Machine-learning estimates, not calculations

According to estimated r2SCAN+rVV10, hexagonal Ta$_2$AlC(0001)/orthorhombic BaCO$_3$(001) (remark: this method failed a lab check: work of separation) has a work of separation of 0.6 J m⁻².
According to estimated r2SCAN+rVV10, Tl(0001) on Ni2B(101) (CuAl2 structure) (remark: this method has passed no lab check, and failed one on pairs that react) has a work of separation of 2.11 J m⁻².
According to estimated r2SCAN+rVV10, cubic ZrC(100)/oP$_{10}$-CrB$_4$(001) has a work of separation of 3.04 J m⁻².
According to estimated r2SCAN+rVV10, tetragonal CuAu(001)/hexagonal VB$_2$(10-12) has a work of separation of 4.11 J m⁻².
According to estimated r2SCAN+rVV10, Fm-3m YSb(100) on Fm-3m GeTe(111) (remark: this method failed a lab check: work of separation) has a work of separation of 0.62 J m⁻².
According to estimated r2SCAN+rVV10, rhombohedral YOF(0001)/tetragonal ZnCN$_2$(110) has a work of separation of 0.49 J m⁻².
At the estimated r2SCAN+rVV10 level, Pm-3m YPd3(100) on F-43m YNiSb(100) (remark: this method failed a lab check: work of separation) shows a work of separation of 2.84 J m⁻².
At the estimated r2SCAN+rVV10 level, Pmmn Cu3Al(001) on P63mc CdBr2(0001) [4H polytype] (remark: this method failed a lab check: work of separation) shows a work of separation of 0.3 J m⁻².
According to estimated r2SCAN+rVV10, P-4m2 Ga2AsP(100) [zincblende (110)] on Pm-3m RbAu(110) has a work of separation of 0.79 J m⁻².
At the estimated r2SCAN+rVV10 level, bcc K(100)/orthorhombic MoO$_3$(100) (remark: this method failed a lab check: work of separation) shows a work of separation of 2.57 J m⁻².
According to estimated r2SCAN+rVV10, tetragonal AlGaAs$_2$(100) [zincblende (110)]/cubic BP(110) has a work of separation of 1.51 J m⁻².
At the estimated r2SCAN+rVV10 level, tetragonal Ba$_2$ZnN$_2$(001)/cubic ZnGa$_2$O$_4$(100) shows a work of separation of 1.95 J m⁻².
According to estimated r2SCAN+rVV10, Pm-3n V3Si(111) on Cmcm TaB(010) has a work of separation of 5.8 J m⁻².
According to estimated r2SCAN+rVV10, B2 HoMg(100)/tetragonal HfO$_2$(001) (remark: this method failed a lab check: work of separation) has a work of separation of 2.04 J m⁻².
According to estimated r2SCAN+rVV10, Fm-3m Ni(111) on Fm-3m Co(110) has a work of separation of 3.88 J m⁻².
According to estimated r2SCAN+rVV10, orthorhombic ScGe$_2$(010)/rhombohedral LaCuO$_2$(01-12) (remark: this method failed a lab check: work of separation) has a work of separation of 1.68 J m⁻².
According to estimated r2SCAN+rVV10, P42/nmc ZrO2(100) on Fm-3m RbH(110) has a work of separation of 0.95 J m⁻².
At the estimated r2SCAN+rVV10 level, trigonal Ho$_2$O$_2$Se(01-11)/orthorhombic CsCuO(110) shows a work of separation of 0.38 J m⁻².
According to estimated r2SCAN+rVV10, F-43m LiAlSi(110) on I-42m Cu2ZnSiTe4(110) has a work of separation of 0.87 J m⁻².
At the estimated r2SCAN+rVV10 level, cubic CoGa(110)/cubic Ta$_3$Al$_2$C(110) shows a work of separation of 3.7 J m⁻².
According to estimated r2SCAN+rVV10, cubic ZnS(110)/trigonal CaCd$_2$As$_2$(0001) has a work of separation of 0.57 J m⁻².
According to estimated r2SCAN+rVV10, trigonal Ta$_2$C(0001)/tetragonal Ga$_2$Te$_5$(100) (remark: this method failed a lab check: work of separation) has a work of separation of 2.62 J m⁻².
At the estimated r2SCAN+rVV10 level, Im-3m Cs(111) on R-3m RbLaS2(0001) (remark: this method failed a lab check: work of separation) shows a work of separation of 0.52 J m⁻².
According to estimated r2SCAN+rVV10, hexagonal Zr(0001)/zinc-blende AlSb(111)A (remark: this method failed a lab check: work of separation) has a work of separation of 2.44 J m⁻².